Calculated results with some random noise added

| Formula | Symmetry | System | Theory | Remark | Result |
|---|---|---|---|---|---|
| monoclinic HfO2 | - | Ti_Hf-F_i complex | approximate HSE06 | Ti_Hf–F_i can rearrange into a lower defect; F_i can rearrange into a lower defect | fixed-charge binding energy for Ti_Hf(0) + F_i(-1) → Ti_Hf–F_i(-1) -0.01 eV |
| 4H-SiC | - | Ti occupying one Si site in the first coordination shell of an interstitial O atom | approximate HSE06 | - | +1/0 level below the conduction band minimum 2.76 eV |
| alpha-Al2O3 | R-3c | F on O's site next to Ti on Al's site | approximate HSE06 | - | energy released by the reaction F_O(+1) + Ti_Al(+1) → F_O–Ti_Al(+2) -0.61 eV |
| wurtzite GaN | - | B on Ga's site next to Li on Ga's site | approximate HSE06 | - | pair binding energy for a Fermi level at the conduction band's bottom 0.48 eV |